| Formula | Symmetry | System | Theory | Remark | E(+1/0) - E_VBM [eV] |
|---|---|---|---|---|---|
| Ti₃O₃N₂ | Cmcm | O-site F (F_O) | ML-HSE06 | further charges may be stable | 2.84 |